Estimates for ideal, clean interfaces

Compound & Method & Remark & Ideal work of separation [J m-2] \\
\hline
tetragonal Ta$_{2}$Si(112) covered by tetragonal Ni$_{3}$P(101) & estimated r2SCAN+rVV10 & - & 4.2 \\
P63/m Ti3Se4(10-10) on Fm-3m RbI(110) & estimated r2SCAN+rVV10 & this method failed a lab check: work of separation & 0.44 \\
Pm-3m KMgF3(100) on Fm-3m CdF2(110) & estimated r2SCAN+rVV10 & - & 0.91 \\
rhombohedral SnSb$_{2}$Te$_{4}$(0001) covered by tetragonal IrO$_{2}$(110) & estimated r2SCAN+rVV10 & this method failed a lab check: work of separation & 0.96 \\
YTaO$_{4}$(−111) covered by CuZn(110) & estimated r2SCAN+rVV10 & this method failed a lab check: a work of adhesion's change between two substrates & 0.68 \\
monoclinic In$_{2}$Si$_{2}$O$_{7}$(110) covered by cubic MgAg(100) & estimated r2SCAN+rVV10 & this method failed a lab check: work of separation & 2.2 \\
LaAlO$_{3}$(10−14) covered by La(111) & estimated r2SCAN+rVV10 & this method failed a lab check: a work of adhesion's change between two substrates & 1.96 \\
orthorhombic GdGaO$_{3}$(110) covered by tetragonal SrCu$_{2}$O$_{2}$(100) & estimated r2SCAN+rVV10 & - & 1.68 \\
orthorhombic SrSn(001) covered by cubic Na(110) & estimated r2SCAN+rVV10 & - & 0.72 \\
tetragonal Ba$_{4}$As$_{2}$O(001) covered by cubic ScAs(100) & estimated r2SCAN+rVV10 & this method failed a lab check: work of separation & 0.6 \\
monoclinic LuNbO$_{4}$(22-1) covered by cubic Nb$_{3}$Sn(111) & estimated r2SCAN+rVV10 & this method failed a lab check: work of separation & 1.74 \\
Fm-3m CaF2(111) on Pmn21 Ag3AsS4(010) & estimated r2SCAN+rVV10 & - & 0.34 \\
orthorhombic InS(101) covered by rhombohedral InSe(0001) & estimated r2SCAN+rVV10 & - & 0.27 \\
orthorhombic KAuO$_{2}$(001) covered by orthorhombic NiB(111) & estimated r2SCAN+rVV10 & this method failed a lab check: work of separation & 0.45 \\
cubic LaP(100) covered by cubic Mo$_{3}$Si(100) & estimated r2SCAN+rVV10 & this method failed a lab check: work of separation & 2.05 \\
hexagonal La(0001) covered by orthorhombic NiSb$_{2}$(101) & estimated r2SCAN+rVV10 & - & 2.53 \\